Machine-learning estimates, not calculations

[surrogate HSE06] 4H-silicon carbide (P6_3mc), Ti at the Si position adjacent to Zn at the C position (Ti_Si–Zn_C): binding energy E_b ((Ti_Si-Zn_C)^• formed from Ti_Si^× + Zn_C^•, positive = bound) = 0.88 eV
[estimated HSE06] hexagonal La2O3 (P-3m1), Al on La's site next to interstitial Mn (remark: shallow levels aren't counted): (3+/4+) transition level above the valence band = 1.51 eV